Estimated by a model fitted to DFT

compound  functional  remark  result
TiAl₃(112) [I4/mmm]/MgI₂(0001) [P-3m1] junction  estimated r2SCAN+rVV10  this method failed a lab check: work of separation  ideal work of separation (W_sep) 0.29 J m⁻²
YH₂(111) [Fm-3m]/Nb₃Au(111) [Pm-3n] junction  estimated r2SCAN+rVV10  -  ideal work of separation (W_sep) 2.45 J m⁻²
AgMg(110) on LaOBr(001) (matlockite structure)  estimated r2SCAN+rVV10  this method failed a lab check: a work of adhesion's change between two substrates  separation work 0.24 J m⁻²
Ir₂P(111) [Fm-3m]/Fe(100) [Im-3m] junction  estimated r2SCAN+rVV10  -  ideal work of separation (W_sep) 3.73 J m⁻²
BaTiF₆(10-10) [R-3m]/K₃OI(100) [Pm-3m] junction  estimated r2SCAN+rVV10  -  ideal work of separation (W_sep) 0.88 J m⁻²
Fm-3m Co2MnSi(111) on P-6m2 WC(10-10)  estimated r2SCAN+rVV10  -  ideal work of separation (W_sep) 4.73 J m⁻²
P-4m2 HgCdTe2(100) [zincblende (110)] on P21/c Ag2SiS3(001)  estimated r2SCAN+rVV10  -  ideal work of separation (W_sep) 0.33 J m⁻²
I4/mmm Pt2Si(101) on Pnnm FeSe2(010)  estimated r2SCAN+rVV10  this method failed a lab check: work of separation  ideal work of separation (W_sep) 1.42 J m⁻²
I4/mcm Fe2B(211) on P63/mmc AuSn(0001)  estimated r2SCAN+rVV10  -  ideal work of separation (W_sep) 2.7 J m⁻²
Pm-3m Ni3Ge(100) on Fd-3m YPt2(110)  estimated r2SCAN+rVV10  -  ideal work of separation (W_sep) 3.66 J m⁻²
HfIr₃(111) [Pm-3m]/Ca(100) [Fm-3m] junction  estimated r2SCAN+rVV10  -  ideal work of separation (W_sep) 2.62 J m⁻²
Pb(111) deposited on WSi-terminated W₅Si₃(110) (W5Si3 structure)  estimated r2SCAN+rVV10  this method has passed no lab check, and failed one on pairs that react  separation work 2.12 J m⁻²
Ti₂GaN(0001) [P6₃/mmc]/MoB(001) [I4₁/amd] junction  estimated r2SCAN+rVV10  -  ideal work of separation (W_sep) 5.44 J m⁻²
P41212 Ti5Si4(101) on P6422 TaSi2(10-10)  estimated r2SCAN+rVV10  -  ideal work of separation (W_sep) 3.7 J m⁻²
V₃B₄(001) [Immm]/Er(10-10) [P6₃/mmc] junction  estimated r2SCAN+rVV10  -  ideal work of separation (W_sep) 3.52 J m⁻²
Ru(0001) deposited on BeO(11−20) (wurtzite structure)  estimated r2SCAN+rVV10  this method failed a lab check: a work of adhesion's change between two substrates  separation work 1.08 J m⁻²